Estimates, from a fitted model

Columns: ML-estimated volume per atom [Å³]; ML-estimated Debye temperature θ_D [K]; ML-estimated formation energy [eV/atom]; ML-estimated shear modulus [GPa]
Li2BeI4 | 31, 140, -1.12, 7.4
Pr3Dy2As3P2 | 25, 300, -1.67, 51
H3C13Se2N2F2 | 12.4, 240, 0.02, 6.7
Nd2NbO2 | 17.5, 320, -2.43, 58
V4TeH8S2F4 | 12.2, 310, -1.15, 22.0
Cs2Cr4S13 (P21/c, #14) | 24, 230, -0.81, 14.3
BiAs2H2CO6 | 13.0, 260, -1.15, 17.2
Li2CaMnO4 | 9.9, 610, -2.44, 71
K3Sm2Cl9 | 29, 200, -2.51, 9.8
LuH2SAsO7 | 11.9, 320, -1.93, 24.3
Ca2DyFe3O8 | 11.7, 510, -2.60, 76
Sr6P5F13 | 17.1, 320, -3.17, 26.1
Mo3As2C15O15 | 17.0, 280, -0.69, 11.5
Sr3Li2V2Cl4O7 | 17.0, 320, -2.72, 22.3
Y2Sb5F21 | 15.7, 250, -2.94, 17.4
Sr2Mg2TeCl2O6 | 16.1, 370, -2.57, 36.4